# ML estimates for materials that may not exist (not simulated directly)

With ML-DFT-r2SCAN, we obtain for the ZnSi/a-ZrO2 interface (remark: a learned potential made the glass; this method failed a lab check) a metal gate effective work function of 3.9 eV. Calculations on the CaMg/a-HfSiO4 interface with ML-DFT-r2SCAN (remark: a learned potential made the glass; this method failed a lab check) yield a metal gate effective work function of 3.6 eV. Calculations on the crystalline NbVC2/a-SiO2 interface with ML-DFT-r2SCAN (remark: a learned potential made the glass; this method failed a lab check) yield a metal gate effective work function of 4.2 eV. Calculations on the crystalline TaZrN2/a-Al2O3 interface with ML-DFT-r2SCAN (remark: a learned potential made the glass; this method failed a lab check) yield a metal gate effective work function of 4.5 eV.